Surrogate-model predictions

ML-r2SCAN+rVV10 predicts that ZrRu(100) on SiGe(110) (remark: this method failed a lab check: work of separation) has an interfacial work of separation of 4.43 J m-2.
ML-r2SCAN+rVV10 gives P4/mmm CoPt(001) on Cc Cu2SiSe3(010) (remark: this method failed a lab check: work of separation) an interfacial work of separation of 2.75 J m-2.
ML-r2SCAN+rVV10 predicts that TiAl(101) on BiOCl(001) (matlockite structure) (remark: this method failed a lab check: a work of adhesion's change between two substrates) has an interfacial work of separation of 0.57 J m-2.
ML-r2SCAN+rVV10 gives pentatitanium trisilicide (10-10) on dysprosium chloride (021) (remark: this method failed a lab check: work of separation) an interfacial work of separation of 1.33 J m-2.
ML-r2SCAN+rVV10 predicts that strontium nitride bromide (10-14) on silver gallium telluride (110) has an interfacial work of separation of 0.68 J m-2.
ML-r2SCAN+rVV10 predicts that tantalum nitride (10-10) (P-6m2) on CZTSe(100) (remark: this method failed a lab check: work of separation) has an interfacial work of separation of 1.03 J m-2.
ML-r2SCAN+rVV10 predicts that Nb5B6(010) on tungsten diphosphide (010) has an interfacial work of separation of 3.84 J m-2.
ML-r2SCAN+rVV10 gives ThIr5(10-10) on titanium hydride (101) an interfacial work of separation of 3.31 J m-2.
ML-r2SCAN+rVV10 gives Pnma ZrPtGe(100) on P63/mmc NiSb(10-10) an interfacial work of separation of 3.19 J m-2.
ML-r2SCAN+rVV10 predicts that scandium dodecaboride (110) on gold(100) has an interfacial work of separation of 2.87 J m-2.
ML-r2SCAN+rVV10 gives tetrapalladium sulfide (100) on BaSiN2(010) (remark: this method failed a lab check: work of separation) an interfacial work of separation of 0.88 J m-2.
ML-r2SCAN+rVV10 gives niobium digermanide (10-10) on Ba3P14(010) (remark: this method failed a lab check: work of separation) an interfacial work of separation of 1.29 J m-2.
ML-r2SCAN+rVV10 gives vanadium diboride (10-12) on gold(100) an interfacial work of separation of 3.32 J m-2.
ML-r2SCAN+rVV10 predicts that a nickel(001)/Al-terminated 211 MAX-type Ta2AlC(0001) stack (remark: this method has passed no lab check, and failed one on pairs that react) has an interfacial work of separation of 4.63 J m-2.
ML-r2SCAN+rVV10 gives P4mm BaTiO3(100) on Fm-3m KCl(100) an interfacial work of separation of 0.4 J m-2.
ML-r2SCAN+rVV10 gives niobium phosphide (103) on tantalum nitride (11-20) (P-62m) an interfacial work of separation of 1.38 J m-2.
ML-r2SCAN+rVV10 predicts that RbSmSe2(10-11) on lead sulfide (100) has an interfacial work of separation of 0.37 J m-2.
ML-r2SCAN+rVV10 gives indium(101) on zirconium trialuminide (001) an interfacial work of separation of 1.73 J m-2.
ML-r2SCAN+rVV10 gives YCu5(10-10) on iron platinum (001) an interfacial work of separation of 3.53 J m-2.
ML-r2SCAN+rVV10 predicts that Fd-3m SrPd2(100) on F-43m GaAs(100) (remark: this method failed a lab check: work of separation) has an interfacial work of separation of 2.41 J m-2.
ML-r2SCAN+rVV10 predicts that zirconium dihydride (112) on potassium telluride (111) (remark: this method failed a lab check: work of separation) has an interfacial work of separation of 0.82 J m-2.
ML-r2SCAN+rVV10 gives Mo2GaC(0001) on AlGaN2(010) [wurtzite (10-10)] (remark: this method failed a lab check: work of separation) an interfacial work of separation of 3.82 J m-2.
ML-r2SCAN+rVV10 gives La(111) on Ti-ended Ti2SC(0001) (211 MAX structure) (remark: this method has passed no lab check, and failed one on pairs that react) an interfacial work of separation of 2.63 J m-2.
ML-r2SCAN+rVV10 predicts that zirconium dihydride (112) on manganese aluminum (001) has an interfacial work of separation of 2.73 J m-2.
ML-r2SCAN+rVV10 gives a beryllium(0001)/bismite-type bismuth oxide (010) stack (remark: this method failed a lab check: a work of adhesion's change between two substrates) an interfacial work of separation of 1.19 J m-2.
ML-r2SCAN+rVV10 predicts that dinickel silicide (100) on YZn(111) has an interfacial work of separation of 3.54 J m-2.
ML-r2SCAN+rVV10 predicts that palladium disulfide (001) on molybdenum diselenide (0001) has an interfacial work of separation of 0.36 J m-2.
ML-r2SCAN+rVV10 gives Mo(110) on Ti5Si3(10−10) (Mn5Si3 structure) (remark: this method has passed no lab check, and failed one on pairs that react) an interfacial work of separation of 4.61 J m-2.
ML-r2SCAN+rVV10 gives tantalum dioxide (110) on niobium diselenide (0001) an interfacial work of separation of 0.45 J m-2.
ML-r2SCAN+rVV10 gives Nb2B3(010) on platinum(110) an interfacial work of separation of 5.67 J m-2.
ML-r2SCAN+rVV10 gives a barium(110)/orthorhombic perovskite-type sodium tantalate (001) stack (remark: this method failed a lab check: a work of adhesion's change between two substrates) an interfacial work of separation of 1.22 J m-2.
ML-r2SCAN+rVV10 predicts that cobalt disilicide (110) on ThRh3(100) has an interfacial work of separation of 4.75 J m-2.